Machine-learning estimates, not calculations

| formula | system | theory | remark | result |
|---|---|---|---|---|
| bulk 2H-Se2W | interstitial Te (Te_i) diffusion, neutral | surrogate r²SCAN | - | migration barrier 1.18 eV |
| 4H-CSi | (Ti_Si–Li_i) defect complex | surrogate HSE | - | Eb for p-type limit, EF = Ev (> 0 is attractive) 0.48 eV |
| OZn | (Ag_Zn–P_Zn) defect complex | estimated HSE | shallow levels aren't counted | (3+/2+) CTL above the VBM 0 eV |
| monoclinic HfO2 | (Li_i–N_i) defect complex | estimated HSE | shallow levels aren't counted | (2+/0) CTL above the VBM 2.24 eV |
| ordered zinc-blende Si0.5Ge0.5 | interstitial C (C_i) diffusion, -2 charge state | ML-estimated r²SCAN | - | migration barrier 0.84 eV |
| 2H-S2W | defect pair of a Se dopant on a S site and a vanadium interstitial | surrogate HSE | shallow levels aren't counted | (0/1-) CTL above the VBM 1.5 eV |
| AlN | (Cl_N–Y_Al) defect complex | ML-HSE | shallow levels aren't counted | (2+/1+) CTL above the VBM 4.6 eV |
| monoclinic Ga2O3 | (Cu_Ga–Ti_Ga) defect complex | estimated HSE | - | Eb for Cu_Ga′′ + Ti_Ga^• -> (Cu_Ga–Ti_Ga)′ (> 0 is attractive) 1.13 eV |